Output of a DFT surrogate for known or invented materials (not simulated directly):

Crystal	Symmetry	Functional	r.m.s. Fermi speed [×10⁵ m/s]
Nb3TeS6	P6322	ML-DFT-r2SCAN	2.6
InAg3Sr4	R-3m, rhombohedral	ML-DFT-r2SCAN	4.9